Surrogate-model predictions

formula	method	remark	result
NbP(103) on top of TaN(11-20) [P-62m]	surrogate r2SCAN+rVV10	-	work of separation per unit area 1.4 J m⁻²
Nb2Se3(10-1) on top of Lu(10-11)	surrogate r2SCAN+rVV10	-	work of separation per unit area 2.2 J m⁻²
P63/mmc Ti2InN(0001) on I4/mcm Ta2Si(101)	surrogate r2SCAN+rVV10	-	work of separation per unit area 4.3 J m⁻²
Ta(111) on top of GaAs(111)B	surrogate r2SCAN+rVV10	this method failed a lab check: work of separation	work of separation per unit area 3.6 J m⁻²
I41/a SrWO4(001) on P-43m Cu3NbSe4(100)	surrogate r2SCAN+rVV10	-	work of separation per unit area 0.6 J m⁻²
SrPd5(0001) on top of fcc Co(111)	surrogate r2SCAN+rVV10	-	work of separation per unit area 3.3 J m⁻²
Co(0001) on Ti2N(101) (anti-rutile structure)	surrogate r2SCAN+rVV10	this method has passed no lab check, and failed one on pairs that react	interface separation energy 3.3 J m⁻²
NbIr3(100) on top of CaZnF4(001)	surrogate r2SCAN+rVV10	this method failed a lab check: work of separation	work of separation per unit area 2 J m⁻²
La2O2S(0001) on top of BaTe(100)	surrogate r2SCAN+rVV10	-	work of separation per unit area 0.6 J m⁻²
Pd7Se4(010) on top of KNdTe2(10-11)	surrogate r2SCAN+rVV10	this method failed a lab check: work of separation	work of separation per unit area 1.1 J m⁻²
Fm-3m Cu(100) on Pm-3m ErMg(100)	surrogate r2SCAN+rVV10	-	work of separation per unit area 2.8 J m⁻²
CeO2(111) on top of PrNbO4(22-1)	surrogate r2SCAN+rVV10	-	work of separation per unit area 1.6 J m⁻²